According to an ML model of a dielectric-dependent hybrid + spin-orbit coupling, a PbSnO3/La0.5Y0.5Sc0.5In0.5O3 heterostructure grown on SrSnO3(001) (remark: this method failed a lab check) has a conduction band step from PbSnO3 to La0.5Y0.5Sc0.5In0.5O3 of 2.72 eV.
According to an ML model of a dielectric-dependent hybrid + spin-orbit coupling, a Ba0.5Pb0.5Hf0.25Sn0.75O3/PbSnO3 heterostructure grown on CaSnO3(001) (remark: this method failed a lab check) has a conduction band step from Ba0.5Pb0.5Hf0.25Sn0.75O3 to PbSnO3 of -0.73 eV.
According to an ML model of a dielectric-dependent hybrid + spin-orbit coupling, BiScO3/LaGaO3 on SrTiO3(001) (remark: this method failed a lab check) has a conduction band step from BiScO3 to LaGaO3 of 1.13 eV.
At the ML model of a dielectric-dependent hybrid + spin-orbit coupling level, a BaZrO3/Bi0.5La0.5InO3 heterostructure grown on SrSnO3(001) (remark: this method failed a lab check) shows a conduction band step from BaZrO3 to La0.5Bi0.5InO3 of -0.10 eV.
At the ML model of a dielectric-dependent hybrid + spin-orbit coupling level, a β-Ga1.25Al0.75O3/β-AlGa0.5In0.5O3 heterostructure grown on β-Al0.5Ga1.5O3(−201) (remark: this method failed a lab check) shows a conduction band step from β-Al0.75Ga1.25O3 to β-AlIn0.5Ga0.5O3 of -0.37 eV.
At the ML model of a dielectric-dependent hybrid + spin-orbit coupling level, SrZr0.75Sn0.25O3/Ba0.5Ca0.5Zr0.25Hf0.75O3 on BaSnO3(001) (remark: this method failed a lab check) shows a conduction band step from SrZr0.75Sn0.25O3 to Ba0.5Ca0.5Zr0.25Hf0.75O3 of -0.28 eV.
At the ML model of a dielectric-dependent hybrid + spin-orbit coupling level, a NaNbO3/AgTaO3 heterostructure grown on NaTa0.5Sb0.5O3(001) (remark: this method failed a lab check) shows a conduction band step from NaNbO3 to AgTaO3 of 0.50 eV.
At the ML model of a dielectric-dependent hybrid + spin-orbit coupling level, a LaScO3/BiY0.75Al0.25O3 heterostructure grown on YAl0.5Lu0.5O3(001) (remark: this method failed a lab check) shows a conduction band step from LaScO3 to BiAl0.25Y0.75O3 of -1.72 eV.
According to an ML model of a dielectric-dependent hybrid + spin-orbit coupling, β-Al0.25In0.25Ga1.5O3/β-Al1.25In0.5Ga0.25O3 on β-Al0.75Ga1.25O3(010) (remark: this method failed a lab check) has a conduction band step from β-Al0.25In0.25Ga1.5O3 to β-Al1.25In0.5Ga0.25O3 of 0.39 eV.
According to an ML model of a dielectric-dependent hybrid + spin-orbit coupling, a NaSb0.25Nb0.75O3/PbSnO3 heterostructure grown on Sr0.5Ca0.5TiO3(001) (remark: this method failed a lab check) has a conduction band step from NaNb0.75Sb0.25O3 to PbSnO3 of 0.32 eV.
According to an ML model of a dielectric-dependent hybrid + spin-orbit coupling, an Ag0.5Na0.5NbO3/Ca0.5Ba0.5SnO3 heterostructure grown on SrTiO3(001) (remark: this method failed a lab check) has a conduction band step from Na0.5Ag0.5NbO3 to Ba0.5Ca0.5SnO3 of 0.64 eV.
At the ML model of a dielectric-dependent hybrid + spin-orbit coupling level, a β-Ga1.5Al0.5O3/β-In0.5Al1.5O3 heterostructure grown on β-Al0.25Ga1.75O3(010) (remark: this method failed a lab check) shows a conduction band step from β-Al0.5Ga1.5O3 to β-Al1.5In0.5O3 of 0.29 eV.